Estimates, from a fitted model

compound | ML-estimated formation enthalpy [eV/atom]
USO₅ | -2.4
Th3Tm5 | -0.06
Th₂In₁₇ | -0.24
barium polonide | -1.8
ThWSeO₇ | -2.4
La₂Pu₂Ti₂Se₁₁ | -1.7
plutonium disulfide | -1.9
K₄UO₅ [I4/m] | -2.5